Approximate values from a learned model for possibly hypothetical materials (not first-principles results)

ML-r²SCAN+rVV10 run on NdAlO3(10-14) [R-3c] with an YBO3(100) [Cmcm] overlayer, coincidence cell 2 (remark: this method failed a lab check) finished: work of separation (WoS) = 1.90 J m-2
ML-r²SCAN+rVV10 run on Pd3Sn(100) [Pm-3m] with a SiO2(101) [P41212] overlayer (remark: this method failed a lab check) finished: work of separation (WoS) = 2.16 J m-2
ML-r²SCAN+rVV10 run on Pm-3m MgAg(100) on P4/mmm Sr2Nb5O9(001) (remark: this method failed a lab check) finished: work of separation (WoS) = 1.36 J m-2
ML-r²SCAN+rVV10 run on P3121 GaPO4(0001) on Pmmm KAuO2(011) (remark: this method failed a lab check) finished: work of separation (WoS) = 1.34 J m-2
ML-r²SCAN+rVV10 run on Ba2ZnO3(001) [C2/c] with a CdS(100) [F-43m] overlayer (remark: this method failed a lab check) finished: work of separation (WoS) = 0.99 J m-2
ML-r²SCAN+rVV10 run on ScPtSb(110) [F-43m] with a SrGeO3(11-1) [C2/c] overlayer (remark: this method failed a lab check) finished: work of separation (WoS) = 1.11 J m-2
ML-r²SCAN+rVV10 run on Y2C(0001) [R-3m] with an Al2TiO5(010) [Cmcm] overlayer (remark: this method failed a lab check) finished: work of separation (WoS) = 2.42 J m-2
ML-r²SCAN+rVV10 run on MgSc2S4(100) [Fd-3m] with a CaAl4O7(110) [C2/c] overlayer (remark: this method failed a lab check) finished: work of separation (WoS) = 1.73 J m-2
ML-r²SCAN+rVV10 run on SrO(100) [Fm-3m] with a ZnTe(111)B [F-43m] overlayer (remark: this method failed a lab check) finished: work of separation (WoS) = 0.84 J m-2
ML-r²SCAN+rVV10 run on RbN3(100) [I4/mcm] with a HoTl(110) [Pm-3m] overlayer (remark: this method failed a lab check) finished: work of separation (WoS) = 0.73 J m-2
ML-r²SCAN+rVV10 run on OsAl2(001) [I4/mmm] with a TiIr3(110) [Pm-3m] overlayer (remark: this method failed a lab check) finished: work of separation (WoS) = 4.81 J m-2
ML-r²SCAN+rVV10 run on ZnO(10-10) [P63mc] with a Te(10-10) [P3121] overlayer, coincidence cell 2 (remark: this method failed a lab check) finished: work of separation (WoS) = 0.52 J m-2
ML-r²SCAN+rVV10 run on ZnSb2O6(100) [P42/mnm] with a FePt(001) [P4/mmm] overlayer (remark: this method failed a lab check) finished: work of separation (WoS) = 3.12 J m-2
ML-r²SCAN+rVV10 run on HfO2(010) [Pbca] with a Cr2AlC(10-10) [P63/mmc] overlayer (remark: this method failed a lab check) finished: work of separation (WoS) = 1.38 J m-2
ML-r²SCAN+rVV10 run on V2O5(001) [P21/m] with a La(111) [Fm-3m] overlayer (remark: this method failed a lab check) finished: work of separation (WoS) = 5.30 J m-2
ML-r²SCAN+rVV10 run on P21/m NbSe3(10-1) on P3121 GeO2(10-11), fit 2 (remark: this method failed a lab check) finished: work of separation (WoS) = 0.60 J m-2
ML-r²SCAN+rVV10 run on CaAgAs(10-10) [P-62m] with a Ta(110) [Im-3m] overlayer (remark: this method failed a lab check) finished: work of separation (WoS) = 2.96 J m-2
ML-r²SCAN+rVV10 run on SrV2O6(100) [Pnma] with a CaIn2P2(0001) [P63/mmc] overlayer, coincidence cell 2 (remark: this method failed a lab check) finished: work of separation (WoS) = 0.94 J m-2
ML-r²SCAN+rVV10 run on Pnma MoO3(100) on P21/c As2Se3(010) (remark: this method failed a lab check) finished: work of separation (WoS) = 0.23 J m-2
ML-r²SCAN+rVV10 run on P-3m1 SrMg2As2(0001) on P42/mmc PtS(112) (remark: this method failed a lab check) finished: work of separation (WoS) = 1.44 J m-2
ML-r²SCAN+rVV10 run on CdSe(110) [F-43m] with a CuAlSe2(101) [I-42d] overlayer, coincidence cell 3 (remark: this method failed a lab check) finished: work of separation (WoS) = 0.53 J m-2
ML-r²SCAN+rVV10 run on CaP(10-10) [P-62m] with a PrN(100) [Fm-3m] overlayer (remark: this method failed a lab check) finished: work of separation (WoS) = 1.08 J m-2
ML-r²SCAN+rVV10 run on P63/mmc NiSb(0001) on P-3m1 BaMg2P2(0001) (remark: this method failed a lab check) finished: work of separation (WoS) = 2.00 J m-2
ML-r²SCAN+rVV10 run on CuInS2(101) [I-42d] with an AlGaN2(010) [Pmc21] [wurtzite (10-10)] overlayer (remark: this method failed a lab check) finished: work of separation (WoS) = 1.11 J m-2